Estimated by a model fitted to DFT

Crystal & Space group & Case & Method & Migration barrier [eV] \\
\hline
Y3Al5O12 & Ia-3d & W migration by the interstitial mechanism, garnet, charge +6 & ML-estimated DFT-r2SCAN & 2 \\